Output of a DFT surrogate for possibly hypothetical materials

formula; space group; system; method; remark; (1+/0) thermodynamic transition level below the conduction band edge [eV]
MgZnO2; Pmc21; Al on Zn's site; ML-HSE06; further charges may be stable; 0.1
GeO2; Pbcn; interstitial H; ML-HSE06; further charges may be stable; 0.0
calcium selenide (CaSe); P63mc, No. 186; selenium on the calcium site; ML-r2SCAN with HSE06 band edges; further charges may be stable; 2.9
InAlO3; C2/m, No. 12; vacant indium site; ML-r2SCAN with HSE06 band edges; further charges may be stable; 2.9
silicon carbide (SiC); P63mc, No. 186; vacant carbon site; ML-DD-RSH-CAM; further charges may be stable; 1.2
CdIn2GeAs4; I-42m; Mn on In's site; ML-r2SCAN+rVV10 with HSE06 band edges; further charges may be stable; 0.6
KTaW6S14; P-6; C on S's site; ML-HSE06; further charges may be stable; 1.5
barium indate (Ba2In2O5); Ima2, No. 46; chlorine-on-oxygen substitution; ML-HSE06; further charges may be stable; 0.0
B3 zinc oxide; -; aluminum-on-zinc substitution; ML-HSE06; further charges may be stable; 0.0
CsRb3Mg2I8; Pm, No. 6; native iodine interstitial; ML-DD-RSH-CAM; further charges may be stable; 3.8
Cd3SiO5; P4/nmm; interstitial H; ML-DD-RSH-CAM; further charges may be stable; 0.2
CaMg2As2; P-3m1; La on Ca's site; ML-r2SCAN with HSE06 band edges; further charges may be stable; 0.1
Li2TiH6; Fm-3m, No. 225; native titanium interstitial; ML-r2SCAN with HSE06 band edges; further charges may be stable; 0.3
HgCd2Te3; Cmc21, No. 36; yttrium-on-cadmium substitution; ML-HSE06; further charges may be stable; 0.0
Mg5CdS6; C2/m, No. 12; erbium-on-cadmium substitution; ML-r2SCAN with HSE06 band edges; "further charges may be stable; 4f levels left out"; 0.0
Sr6Bi2SbP; P21/c; P vacancy; ML-HSE06; further charges may be stable; 0.0
C6H4BrNO3; P21/c, No. 14; phosphorus-on-carbon substitution; ML-r2SCAN with HSE06 band edges; further charges may be stable; 1.8
orthorhombic silver thiogallate; -; native silver interstitial; ML-HSE06; further charges may be stable; 0.0
BaV2TeO8; P21/c, No. 14; chlorine-on-oxygen substitution; ML-r2SCAN with HSE06 band edges; further charges may be stable; 2.1
AlSi3C3N; P-1; N on C's site; ML-HSE06; further charges may be stable; 0.0
CaAu2F8; P21/c; F vacancy; ML-DD-RSH-CAM; further charges may be stable; 3.7
barium sulfide (BaS); Fm-3m, No. 225; lanthanum-on-barium substitution; ML-r2SCAN with HSE06 band edges; further charges may be stable; 0.0
lithium hexafluoroarsenate (LiAsF6); R-3, No. 148; sulfur-on-fluorine substitution; ML-HSE06; further charges may be stable; 4.6
Ca2MgO3; P-3m1, No. 164; chlorine-on-oxygen substitution; ML-HSE06; further charges may be stable; 0.0